Approximate values from a learned model.

Compound; Space group; Functional; Result
La8IrSb2; Immm; ML-DFT-r2SCAN; lowest plasmon 11.3 eV
La₂Zn₄In₃Rh; P4̄m2; ML-DFT-r2SCAN; reflectance (633 nm) 58.2 %
Sc₅AuC₄; P6₃/mmc; ML-DFT-r2SCAN; Young's modulus 166 GPa
MgAlO(AsO₄); C2/c; ML-DFT-r2SCAN; predicted gap slope with log volume -3.73 eV
P4̄3m Cu₃TaS₄ (110) on R3̄m Al₄C₃ (0001); -; ML-r2SCAN+rVV10; interface dipole 0.35 eV
ZnBe3O4; I-42m; ML-DD-r2SCANH with spin-orbit coupling; excess of the least direct gap over the band gap by DD-r2SCANH 0.011 eV
Ni₄Pd₆Te; P4/mmm; ML-DFT-r2SCAN; colour CIELAB (L*) 83.2
Sr₄IrZr₂O₁₀; Cmce; ML-DFT-r2SCAN; widest phonon gap 43 cm-1